At the ML-r2SCAN meta-GGA level, Si73Co15B6P6 glass (remark: a learned potential made the glass) shows an E_form of 0.13 eV/atom.
At the ML-r2SCAN meta-GGA level, a neutral Sn-site vacancy (V_Sn) in orthorhombic SnZr (Pnma, no. 62) (Sn-rich) shows a formation enthalpy of 2.18 eV.